# Learned estimates of DFT results for possibly hypothetical materials (not simulated directly)

1. bcc chromium metal, isolated Zn solute atom: ML-r²SCAN solution energy relative to the elemental solute 0.48 eV
2. Ca3AlAs3 (space group #64), lithium substituting for calcium, in the growth that favours it most: ML-r2SCAN+rVV10 with HSE06 band edges (remark: further charges may be stable) formation energy for E_F in the middle of the band gap 0.59 eV
3. a-Zr75Nb25: ML-r²SCAN (remark: a learned potential made the glass) per-atom formation energy 0.16 eV atom⁻¹
4. Ca2N/1L GaTe junction: ML-r2SCAN+rVV10 work of adhesion W_adh for rigid separation 1.48 J m-2
5. Mg8Pd2Au (space group #71): ML-r²SCAN shear modulus 27.8 GPa
6. Hf2ZrTiN (space group P-31c): ML-r²SCAN average linear thermal expansion coefficient at room temperature 6.5 ppm/K
7. Lu2Cu3Rh8Al6 (space group P-4): ML-r²SCAN electron-phonon resistivity at 300 K 22.2 micro-ohm cm
8. sodium lanthanum sulfide (space group #62): ML-r²SCAN electron effective mass m* 0.97 m_0
9. Gd2MgRuO6 (space group #14), neutral vacant oxygen site, O-rich: ML-r²SCAN ΔE_f 4.77 eV
10. C10H15N3OSe (space group #2): ML-r2SCAN+rVV10 shear modulus 5.3 GPa
11. K3As (space group P63/mmc): ML-r2SCAN and r2SCAN+rVV10 static k value 11.7
12. MgZn7O8 (space group #8), lithium substituting for zinc: ML-r2SCAN with HSE06 band edges (remark: further charges may be stable) E(0/-1) - E_VBM 0.55 eV
13. calcium (space group #194), isolated Fe solute atom: ML-r²SCAN solution energy relative to the elemental solute 1.30 eV
14. LiZr3C2O2 (space group #166): ML-r²SCAN shear modulus 103 GPa
15. BiMg2VO6(110) (space group #1), from the bulk band edges: ML-r²SCAN ionisation energy 6.29 eV
16. Ag6Mo10O33 (space group #2), strontium substituting for silver: ML-HSE06 (remark: further charges may be stable) E(+1/0) - E_VBM 2.48 eV
17. hexagonal ZnO(10-10) covered by tetragonal Sn(100): ML-r2SCAN+rVV10 with HSE06 band edges (remark: this method failed a lab check) electron Schottky barrier -0.04 eV
18. Ba6Ra4Sc6Co4O25 (space group #186): ML-r2SCAN, quasi-harmonic to first order mean linear thermal expansion coefficient at room temperature from r2SCAN 11.5 ppm/K
19. amorphous Si34Te54S12: ML-r2SCAN+rVV10 (remark: a learned potential made the glass) modulus of elasticity 16.3 GPa
20. Mg3Cd3PoPdS8 (space group #2): ML-r²SCAN compression modulus 61 GPa
21. SnSe(010) (Cmcm)/cubic SnF3(100) heterointerface: ML-r2SCAN+rVV10 with HSE06 band edges valence band offset of the film with respect to the substrate 3.09 eV
22. Sr3Ti2O7 (space group #36): ML-r²SCAN effective mass of holes 4.3 m_0
23. non-crystalline 91SiO2–9MgO (mol%): ML-r²SCAN (remark: a learned potential made the glass) predicted E_gap (incl. tail states) 4.83 eV
24. film of VNi2Ga on AlGaAs2(001): ML-r2SCAN with HSE06 band edges (remark: this method failed a lab check) electron Schottky barrier 0.79 eV